Estimates for ideal, clean interfaces

Compound	Method	Work of separation W_sep [J m⁻²]
Nb(110)/HfH2(112) interface	ML-r²SCAN+rVV10	2.91
BeTe(111)B/Na2O(111) interface	ML-r²SCAN+rVV10	1.15
tetragonal BaTiO3(110)/InGaO3(11-20) interface	ML-r²SCAN+rVV10	1.51
TmAu(110)/Cu2SnTe3(121) interface	ML-r²SCAN+rVV10	1.71